Machine-learning estimates, not calculations

Within ML-estimated r2SCAN+rVV10, InGaAs2(100) (P-4m2) [zincblende (110)] on top of BaMoO4(001) (I4_1/a) is found to have an ideal work of separation of 0.49 J/m2.
Within ML-estimated r2SCAN+rVV10, Im-3m Na(110) on Pm-3n Nb3Au(100) is found to have an ideal work of separation of 1.47 J/m2.
Within ML-estimated r2SCAN+rVV10, RbDyO2(10-14) (R-3m) on top of ZnS(110) (F-43m) is found to have an ideal work of separation of 0.69 J/m2.
RuSi(100) (P2_13) on top of Ca4Bi2O(001) (I4/mmm) was studied in ML-estimated r2SCAN+rVV10, where its ideal work of separation equals 1.88 J/m2.
Within ML-estimated r2SCAN+rVV10, SiO2(100) (I-42d) on top of GaAsO4(01-12) (P3_121) is found to have an ideal work of separation of 2.24 J/m2.
Within ML-estimated r2SCAN+rVV10, Ag3Sn(100) (Pmmn) on top of Ag2BaS2(0001) (P-3m1) (remark: this method failed a lab check: work of separation) is found to have an ideal work of separation of 0.97 J/m2.
Ta3N5(001) (Cmcm) on top of CsS(011) (Immm) was studied in ML-estimated r2SCAN+rVV10, where its ideal work of separation equals 0.81 J/m2.
YNiSb(110) (F-43m) on top of ZrSe3(001) (P2_1/m) was studied in ML-estimated r2SCAN+rVV10, where its ideal work of separation equals 1.16 J/m2.